Approximate values: calculated results with some random noise added.

Approximate DFT-HSE06 binding energy (positive if they attract) (Be_Ga(-1) + v_Ga(-1) → Be_Ga–v_Ga(-2)) for a defect pair of gallium-site beryllium and a gallium monovacancy in CuAu-I ordered InGaAs$_{2}$ (P$\bar{4}$m2, ordered arrangement of the alloy atoms) (remark: Be_Ga–v_Ga can rearrange into a lower defect; v_Ga can rearrange into a lower defect): -0.15 eV.
The value we adopt for the approximate DFT-HSE06 binding energy (positive if they attract) (Fermi level at the valence band's top) of a defect pair of silicon-site tin and interstitial lithium in alpha-quartz silicon(IV) oxide (P3$_{2}$21) is 0.37 eV.
Estimated binding energy (positive if they attract) (Al_Hf(0) + Sr_Hf(0) → Al_Hf–Sr_Hf(0)) for a defect pair of hafnium-site aluminum and hafnium-site strontium in hafnium zirconate (HfZrO$_{4}$) (Pc, ordered arrangement of the alloy atoms) (remark: the host may rearrange around Al_Hf–Sr_Hf(0)) (approximate DFT-r2SCAN): about 1.07 eV.
For a defect pair of a carbon interstitial and interstitial oxygen in 4H-carborundum, the binding energy (positive if they attract) (C_i(0) + O_i(-2) → C_i–O_i(-2)) at the approximate DFT-r2SCAN level of theory is about 1.25 eV.
Method: approximate DFT-HSE06; property: binding energy (positive if they attract) (Fermi level at the conduction band's bottom); structure: Si on Al's site next to Zr on Al's site in wurtzite AlN (P63mc) (remark: the host may rearrange around Si_Al–Zr_Al(-2)); value: 1.7 eV.
Approximate DFT-HSE06 | a defect pair of lanthanum-site aluminum and lanthanum-site silicon in hexagonal lanthanum sesquioxide | binding energy (positive if they attract) (Al_La(0) + Si_La(-1) → Al_La–Si_La(-1)) | 0.39 eV
In the case of a defect pair of magnesium-site scandium and an oxygen monovacancy in rock-salt magnesium monoxide, the binding energy (positive if they attract) (Fermi level at mid-gap) from approximate DFT-HSE06 is -0.70 eV.
The binding energy (positive if they attract) (Fermi level at mid-gap) that approximate DFT-HSE06 assigns to C on Si's site next to Mg on Si's site in β-Si3N4 (P63/m) is 0.2 eV.
The short answer is that the approximate DFT-HSE06 binding energy (positive if they attract) (Fermi level at mid-gap) for C on O's site next to a vacancy of O in HfO2 (Pca21) is 1.96 eV.
The entry for a defect pair of indium-site cadmium and a phosphorus-on-indium antisite defect in zinc-blende indium monophosphide records the approximate DFT-r2SCAN binding energy (positive if they attract) (Cd_In(-1) + P_In(+1) → Cd_In–P_In(0)) as about 0.76 eV.
When a defect pair of silicon-site germanium and silicon-site magnesium in low quartz (silicon(IV) oxide) is treated with approximate DFT-HSE06, the binding energy (positive if they attract) (Fermi level at mid-gap) is -0.2 eV.
Method: approximate DFT-HSE06; property: binding energy (positive if they attract) (C_O(0) + C_O(0) → C_O–C_O(0)); structure: a defect pair of oxygen-site carbon and oxygen-site carbon in α-quartz silicon(IV) oxide (P3$_{2}$21); value: about 4.56 eV.
The approximate PBE0 functional places the binding energy (positive if they attract) (v_O(-2) + H_i(-1) → v_O–H_i(-3)) for a vacancy of O next to interstitial H in wurtzite BeO (P63mc) at 0.7 eV.
Turning to a defect pair of oxygen-site sulfur and interstitial lithium in quartz (silicon(IV) oxide) (P3$_{2}$21) (remark: S_O–Li_i(+1) is lower with its parts further apart), the approximate DFT-HSE06 binding energy (positive if they attract) (Fermi level at mid-gap) amounts to about -0.3 eV.
The approximate DFT-HSE06 prediction for the binding energy (positive if they attract) (Ge_Si(0) + Mg_Si(+1) + h⁺ → Ge_Si–Mg_Si(+2)) of a defect pair of silicon-site germanium and silicon-site magnesium in α-quartz silicon(IV) oxide (remark: the host may rearrange around Ge_Si–Mg_Si(+2); the host may rearrange around Mg_Si(+1); a lower state of Mg_Si(+1) may be missing) is about 0.65 eV.
